## Mn2Pt5Ga in Cmmm
ML-r²SCAN results
transverse sound velocity: 2.2 km/s

## Nb3Ti4As2 in P42/m
ML-r²SCAN results
cohesion energy calculated with SO coupling: 5.4 eV per atom

## Co4Si3SbAu4 in P-6m2
ML-r²SCAN results
energy of formation including the spin-orbit interaction: -0.1 eV per atom

## Ba2GdBiO6 in P21/c
ML-r²SCAN results
magnetic energy difference ΔE = E_other − EFM (lowest-energy other order): -2 meV per magnetic atom

## Fm-3m CaF2(111) on P-3m1 MgI2(0001)
ML-r²SCAN+rVV10 results
shortest nearest-neighbour distance across the interface: 3.3 Å

## La2Ag3Sb3Ir2Pd12 in Fdd2
ML-r²SCAN results
average volume per atom: 18 Å^3/atom

## Zr6Zn6NiOs3Au2 in P4/mmm
ML-r²SCAN results
elastic stiffness constant C12: 114 GPa

## MgAu5Ga in P4/mmm
ML-r²SCAN results
ρλ along the worst axis: 11 ×10⁻¹⁶ Ω m²

## Zn3AlAs3 in C2221
ML-r²SCAN results
r2SCAN gap without SOC: 0.9 eV

## BaMnSi in P4/nmm
ML-r²SCAN results
ρ_calc: 4.5 g/cm^3

## BaLuGe in Pm-3m
ML-r²SCAN results
mean imaginary part of the interband dielectric function from 800 to 2500 nm: 11

## KHf2SbS6 in P-31m
ML-r²SCAN and r²SCAN+rVV10 results
birefringence Δn: 0.86